Within an ML model of the study of a defect (r2SCAN+rVV10, against HSE06's band edges), the Au interstitial in BiAl2P (I-42d) (remark: further charges may be stable) is found to have a defect formation energy at mid-gap under the most favorable growth conditions of 1.69 eV.

Within an ML model of the study of a defect (r2SCAN, against HSE06's band edges), Sn on Bi's site in CaBi2S4 (Pnma) (remark: further charges may be stable) is found to have a defect formation energy at mid-gap under the most favorable growth conditions of 0.42 eV.

Within ML-r2SCAN with HSE06 band edges, the H interstitial in Sr3GeO5 (P4/ncc) (in the growth that favours it most) (remark: further charges may be stable) is found to have an energy of defect formation with the Fermi level at the gap centre of 0.53 eV.

Within an ML model of the study of a defect (r2SCAN, against HSE06's band edges), a Se self-interstitial in ScYOSe2 (Pnma) (remark: further charges may be stable) is found to have a defect formation energy at mid-gap under the most favorable growth conditions of 2.18 eV.

Within ML-r2SCAN with HSE06 band edges, N replacing O in MoMgO4 (Cmcm) (in the growth that favours it most) (remark: further charges may be stable) is found to have an energy of defect formation with the Fermi level at the gap centre of 3.66 eV.

Within an ML model of the study of a defect (r2SCAN, against HSE06's band edges, with one trapped carrier's self-interaction removed), the Al interstitial in ordered Mg0.75Hg0.25S (P-43m) (remark: further charges may be stable) is found to have a defect formation energy at mid-gap under the most favorable growth conditions of 2.17 eV.

Cu replacing Be in BeMgS2 (Pmc21) (in the growth that favours it most) was studied in ML-r2SCAN with HSE06 band edges (remark: further charges may be stable), where its energy of defect formation with the Fermi level at the gap centre equals -0.02 eV.

N replacing O in zinc-blende CaO was studied in an ML model of the study of a defect (r2SCAN, against HSE06's band edges) (remark: further charges may be stable), where its defect formation energy at mid-gap under the most favorable growth conditions equals 1.82 eV.

Within ML-r2SCAN with HSE06 band edges, Cl replacing O in Ti5Pb5O14 (P1) (in the growth that favours it most) (remark: further charges may be stable) is found to have an energy of defect formation with the Fermi level at the gap centre of 2.22 eV.

Within ML-r2SCAN with HSE06 band edges, the Cu interstitial in BAs (F-43m) (in the growth that favours it most) (remark: further charges may be stable) is found to have an energy of defect formation with the Fermi level at the gap centre of 3.73 eV.

The S interstitial in SiO2 (C2/c) was studied in an ML model of the study of a defect (r2SCAN, against HSE06's band edges) (remark: further charges may be stable), where its defect formation energy at mid-gap under the most favorable growth conditions equals 4.54 eV.

Within ML-r2SCAN with HSE06 band edges, a Ga self-interstitial in Ga2CaO4 (P21/m) (in the growth that favours it most) (remark: further charges may be stable) is found to have an energy of defect formation with the Fermi level at the gap centre of 2.29 eV.

Within ML-r2SCAN with HSE06 band edges, a vacancy on the F sublattice in ordered CaMg1.5Zn0.5Ag3F9 (P21/c) (in the growth that favours it most) (remark: further charges may be stable) is found to have an energy of defect formation with the Fermi level at the gap centre of 1.74 eV.

Within ML-r2SCAN with HSE06 band edges, interstitial Cl in Ba2Sc2(B2O5)(BO3)2 (C2/c) (in the growth that favours it most) (remark: further charges may be stable) is found to have an energy of defect formation with the Fermi level at the gap centre of 2.18 eV.

Within ML-r2SCAN with HSE06 band edges, Ge vacancy in ZnGeSb2Se3 (P21/c) (in the growth that favours it most) (remark: further charges may be stable) is found to have an energy of defect formation with the Fermi level at the gap centre of 0.82 eV.

Within ML-r2SCAN with HSE06 band edges, a Sc-on-Cd antisite defect in Sc6CdO15P2 (C2) (in the growth that favours it most) (remark: further charges may be stable) is found to have an energy of defect formation with the Fermi level at the gap centre of -0.28 eV.